According to ML-r2SCAN+rVV10, a-SiBNH (atomic ratio Si:B:N:H = 12:17:39:32, ρ = 2.492 g/cm³) (remark: a learned potential made the glass) has an energy of formation of -0.70 eV per atom.

At the ML-r2SCAN level, SrVBr7 (strontium vanadium bromide) (No. 11) shows a conduction-band effective mass of 2.56 m_0.

At the ML-r2SCAN with hybrid band edges level, the amorphous Hf0.9Al0.1O1.67N0.19/GaN interface (remark: a learned potential made the glass; this method failed a lab check) shows an electron injection barrier of 1.66 eV.

At the ML-r2SCAN+rVV10 level, La2Se2S (No. 36) shows a hole eff. mass of 0.98 m_0.